Approximate values from a learned model for real and hypothetical materials:

Q: What does ML-r2SCAN give for rhombohedral RbCrSe2 (space group #166)?
A: The first moment of the normalized phonon density of states is 145 cm⁻¹.

Q: What does ML-r2SCAN give for orthorhombic Ru2RhGa3 (space group #65)?
A: The RMS Fermi velocity is 5.68 ×10⁵ m/s.